## Ga4As3P (Pmm2, orthorhombic), missing As atom (v_As), in the growth limit that most favours this defect
ML-r2SCAN+rVV10 with HSE06 band edges results
remark: further charges may be stable
defect formation energy of the +2 charge state for E_F at the valence band edge: 2.44 eV

## SrSO4 (Pnma), C on O's site, in the growth that favours it most
ML-r2SCAN with HSE06 band edges results
remark: further charges may be stable
defect formation energy of the +2 charge state for E_F at the valence band edge: -0.65 eV

## mercury telluride (P63mc, hexagonal), Te self-interstitial (Te_i), in the growth limit that most favours this defect
ML-r2SCAN+rVV10 with HSE06 band edges results
remark: further charges may be stable
defect formation energy of the +2 charge state for E_F at the valence band edge: 1.15 eV

## TlAgTe (Pnma, orthorhombic), Fe substitutional on Ag (Fe_Ag), in the growth limit that most favours this defect
ML-r2SCAN+rVV10 with HSE06 band edges results
remark: further charges may be stable
defect formation energy of the +2 charge state for E_F at the valence band edge: 0.42 eV

## CaAu2S4 (Pnma, orthorhombic), missing Au atom (v_Au), in the growth limit that most favours this defect
ML-r2SCAN with HSE06 band edges results
remark: further charges may be stable
defect formation energy of the +2 charge state for E_F at the valence band edge: 0.83 eV

## Al2GeSe (Pna21), Se on Ge's site, in the growth that favours it most
ML-r2SCAN+rVV10 with HSE06 band edges results
remark: further charges may be stable
defect formation energy of the +2 charge state for E_F at the valence band edge: -0.64 eV

## YAgSe2 (P3m1, trigonal), Se self-interstitial (Se_i), in the growth limit that most favours this defect
ML-r2SCAN+rVV10 with HSE06 band edges results
remark: further charges may be stable
defect formation energy of the +2 charge state for E_F at the valence band edge: 1.18 eV

## SnS2 (P21/c), Sn vacancy, in the growth that favours it most
ML-r2SCAN with HSE06 band edges results
remark: further charges may be stable
defect formation energy of the +2 charge state for E_F at the valence band edge: -0.13 eV

## Bi2Se2S (R3m, rhombohedral), Si substitutional on Bi (Si_Bi), in the growth limit that most favours this defect
ML-r2SCAN+rVV10 with HSE06 band edges results
remark: further charges may be stable
defect formation energy of the +2 charge state for E_F at the valence band edge: 0.64 eV

## Na3SbO3 (I-43m), N on O's site, in the growth that favours it most
ML-r2SCAN with HSE06 band edges results
remark: further charges may be stable
defect formation energy of the +2 charge state for E_F at the valence band edge: 1.50 eV

## barium zirconate (Pm-3m, cubic), missing Ba atom (v_Ba), in the growth limit that most favours this defect
ML-r2SCAN with HSE06 band edges results
remark: further charges may be stable
defect formation energy of the +2 charge state for E_F at the valence band edge: 3.47 eV

## Ba2YSbO6 (Fm-3m), Cr on Sb's site, in the growth that favours it most
ML-r2SCAN with HSE06 band edges results
remark: further charges may be stable
defect formation energy of the +2 charge state for E_F at the valence band edge: -0.27 eV

## MgCdSn2P4 (I-4, tetragonal), missing P atom (v_P), in the growth limit that most favours this defect
ML-r2SCAN with HSE06 band edges results
remark: further charges may be stable
defect formation energy of the +2 charge state for E_F at the valence band edge: 1.27 eV

## CdO (Fm-3m), Ni on Cd's site, in the growth that favours it most
ML-r2SCAN with HSE06 band edges results
remark: further charges may be stable
defect formation energy of the +2 charge state for E_F at the valence band edge: -1.36 eV

## Sn5W8O22 (P63/m), O vacancy, in the growth that favours it most
ML-r2SCAN with HSE06 band edges results
remark: further charges may be stable
defect formation energy of the +2 charge state for E_F at the valence band edge: -1.29 eV

## magnesium pyrophosphate (P42/ncm, tetragonal), missing P atom (v_P), in the growth limit that most favours this defect
ML-r2SCAN with HSE06 band edges results
remark: further charges may be stable
defect formation energy of the +2 charge state for E_F at the valence band edge: 3.54 eV

## Sr2Ag2NpS5 (P1), Ag on Sr's site, in the growth that favours it most
ML-r2SCAN+rVV10 with HSE06 band edges results
remark: further charges may be stable
defect formation energy of the +2 charge state for E_F at the valence band edge: 1.24 eV

## ordered CuAlSe0.5S1.5 (#5), Nd-on-Cu substitution, in the growth limit that most favours this defect
ML-r2SCAN with HSE06 band edges results
remark: further charges may be stable
defect formation energy of the +2 charge state for E_F at the valence band edge: 0.55 eV

## gallium tantalate (P2/c, monoclinic), Ga on the Ta site (Ga_Ta), in the growth limit that most favours this defect
ML-r2SCAN with HSE06 band edges results
remark: further charges may be stable
defect formation energy of the +2 charge state for E_F at the valence band edge: 1.93 eV

## perovskite calcium stannate, Zn substitutional on Sn (Zn_Sn), in the growth limit that most favours this defect
ML-r2SCAN with HSE06 band edges results
remark: further charges may be stable
defect formation energy of the +2 charge state for E_F at the valence band edge: 2.13 eV

## Ac6MoO12 (R-3, rhombohedral), N substitutional on O (N_O), in the growth limit that most favours this defect
ML-r2SCAN with HSE06 band edges results
remark: further charges may be stable
defect formation energy of the +2 charge state for E_F at the valence band edge: -0.83 eV

## MgZnS2 (P-4m2, tetragonal), S self-interstitial (S_i), in the growth limit that most favours this defect
ML-r2SCAN with HSE06 band edges results
remark: further charges may be stable
defect formation energy of the +2 charge state for E_F at the valence band edge: 0.77 eV

## scandium niobate (P2/c, monoclinic), Al substitutional on Sc (Al_Sc), in the growth limit that most favours this defect
ML-r2SCAN with HSE06 band edges results
remark: further charges may be stable
defect formation energy of the +2 charge state for E_F at the valence band edge: -1.12 eV